Task: estimate the ML-DFT (r2SCAN) result for orthorhombic AlBa2Zn3 (No. 69).
Answer: permittivity at 633 nm (ε2) 7.8

Q: What does ML-DFT (r2SCAN) give for tetragonal HfNi2O (No. 123)?
A: The transverse sound speed is 2.36 km/s.

Q: What does ML-r2SCAN with spin–orbit coupling give for SnPbS4 (P42/mmc)?
A: The valence spin splitting coefficient α is 0.0000 eV Å.

Q: What does ML-DFT (r2SCAN) give for monoclinic AuS2Sn2 (No. 12)?
A: The elastic constant (C33) is 68 GPa.